Machine-learning estimates, not calculations

Within ML-predicted r2SCAN+rVV10, trigonal ZrSe2(0001) covered by tetragonal Bi2OS2(001) is found to have a work of separation (WoS) of 0.31 J/m^2.
C15 YPt2(110) covered by orthorhombic Pd3Te2(010) was studied in ML-predicted r2SCAN+rVV10, where its work of separation (WoS) equals 2.8 J/m^2.
Im-3m Nb(110) on P63/mmc Lu(10-11) was studied in ML-predicted r2SCAN+rVV10, where its work of separation (WoS) equals 3.3 J/m^2.
Within ML-predicted r2SCAN+rVV10, cubic MgAu(110) covered by orthorhombic Y4C5(010) is found to have a work of separation (WoS) of 1.82 J/m^2.
tetragonal Hf3Ge2(100) covered by monoclinic NbSb2(10-1) was studied in ML-predicted r2SCAN+rVV10, where its work of separation (WoS) equals 2.05 J/m^2.
tetragonal Na2HgO2(110) covered by tetragonal Mo5Si3(100) was studied in ML-predicted r2SCAN+rVV10 (remark: this method failed a lab check: work of separation), where its work of separation (WoS) equals 2.14 J/m^2.
Within ML-predicted r2SCAN+rVV10, Im-3m W(100) on P6/mmm ZrB2(10-11) is found to have a work of separation (WoS) of 4.77 J/m^2.
fcc Al(111) covered by tetragonal Pd4S(001) was studied in ML-predicted r2SCAN+rVV10, where its work of separation (WoS) equals 4.16 J/m^2.
V2C(111) (ζ-Fe2N type) with a Li(110) overlayer was studied in ML-predicted r2SCAN+rVV10 (remark: this method has passed no lab check, and failed one on pairs that react), where its interfacial cleavage energy equals 2.16 J/m^2.
Within ML-predicted r2SCAN+rVV10, cubic GaAs(111)B covered by fcc Cu(100) (remark: this method failed a lab check: work of separation) is found to have a work of separation (WoS) of 1.96 J/m^2.
Within ML-predicted r2SCAN+rVV10, Im-3m Fe(100) on P63/mmc CuS(0001) is found to have a work of separation (WoS) of 3.21 J/m^2.
Within ML-predicted r2SCAN+rVV10, Ca(001) on C-ended Ti3AlC(001) (antiperovskite structure) (remark: this method has passed no lab check, and failed one on pairs that react) is found to have an interfacial cleavage energy of 1.56 J/m^2.
bcc W(110) covered by cubic Cu3Au(111) was studied in ML-predicted r2SCAN+rVV10, where its work of separation (WoS) equals 3.99 J/m^2.
cubic HfN(100) covered by tetragonal Co2B(101) was studied in ML-predicted r2SCAN+rVV10, where its work of separation (WoS) equals 3.65 J/m^2.
Within ML-predicted r2SCAN+rVV10, zinc-blende BeTe(111)B covered by cubic Si(111) is found to have a work of separation (WoS) of 0.91 J/m^2.
Within ML-predicted r2SCAN+rVV10, cubic Li3Sb(111) covered by hexagonal Ru(0001) (remark: this method failed a lab check: work of separation) is found to have a work of separation (WoS) of 1.84 J/m^2.